Machine-learning estimates, not calculations

Compound	System	Method	Migration barrier [eV]
4H-silicon carbide	diffusion of interstitial magnesium, 2+ charge state	surrogate r2SCAN	2.46